These calculated values have been blurred a little, so none is exact.

For diffusion of interstitial chlorine in BeO (P6_3mc, wurtzite, charge state +1), the approximate r²SCAN upper-bound estimate of the three-dimensional migration energy barrier is 2.2 eV.
Density functional theory with approximate r²SCAN puts the impurity energy at the interface relative to the Ge interior for the Ge/Si(110) heterojunction with Al on an interfacial Ge or Si site (0.8×10¹⁴ atoms/cm²) at about 0.0 eV.
At the approximate r²SCAN level, the upper-bound estimate of the three-dimensional migration energy barrier for tantalum-vacancy-assisted migration of tantalum-site cobalt in TaN (P-6m2, WC-type) is 4.3 eV.
In approximate r²SCAN, the association energy for Mg_Si (q = -1) + O_i (q = 0) → (Mg_Si–O_i) (q = -1) (positive if bound) associated with magnesium replacing silicon adjacent to an interstitial oxygen atom (Mg_Si–O_i) in beta-Si3N4 (P6_3/m) (remark: Mg_Si–O_i can rearrange into a lower defect) is 1.15 eV.
Approximate HSE transition level ε(+1/+2) measured down from the CBM for a boron–nitrogen divacancy (V_B–V_N) in hexagonal BN (remark: the host may rearrange around v_B–v_N(+2); the host may rearrange around v_B–v_N(+1)): about 5.6 eV.
The approximate HSE prediction for the transition level ε(-2/0) measured down from the CBM of substitutional indium adjacent to an interstitial fluorine atom (In_Ge–F_i) in Ge-I is -0.12 eV.
Q: What is the approximate r²SCAN E_mig for 3D diffusion for diffusion of interstitial tungsten in Sc2O3 (Ia-3, bixbyite, charge state +6) (remark: r2SCAN's barrier changed by -1.05 eV from the smaller supercell to the larger, so it may not be converged in the cell's size; In r2SCAN a form with the displaced host atom further from the guest, or the host further rearranged, lies up to 1.3 eV below the lowest compact form)? A: 2.53 eV.
Applied to the Ge/Si(110) heterojunction with Mg on an interfacial Ge or Si site (0.8×10¹⁴ atoms/cm²), approximate r²SCAN gives the impurity energy at the interface relative to the Si interior as -1.00 eV.
Approximate HSE | B in place of Al, Ga or In at the interface of In0.5Al0.5As on In0.5Ga0.5As(001) (1.44×10¹⁴ per cm²) | energy at the Ga site in bulk In0.5Ga0.5As relative to the main interface site | 0.0 eV
Applied to Sb_Si at the a-Ti0.50(Si,Ge)0.50/Si0.5Ge0.5 interface (layer 1, site 5, neighbors: 4 Ti + 2 Si, wide sample 4), approximate HSE06+SOC gives the electron Schottky barrier shift Δφ_Bn as about 0.0 eV.
The approximate r2SCAN+rVV10 with HSE06 band edges band offset CBM(film) − CBM(substrate) for orthorhombic InGaN2(100) [wurtzite (11-20)] deposited on cubic ZnSe(100) is -0.27 eV.
In approximate r2SCAN+rVV10 with HSE06 band edges, the Schottky barrier Φ_n associated with hexagonal Pt2Si3(0001) deposited on trigonal HfSe2(0001) (remark: this method failed a lab check: a barrier's change between two metals on one substrate) is 0.09 eV.
Here the band offset VBM(film) − VBM(substrate) for R-3m Al4C3(0001) on P63/mmc GaSe(0001) is given by approximate r2SCAN+rVV10 with HSE06 band edges as 0.87 eV.
The short answer is that the approximate HSE association energy for neutral defects (positive if bound) for a zinc vacancy adjacent to an interstitial hydrogen atom (V_Zn–H_i) in cubic ZnSe is about 3.24 eV.
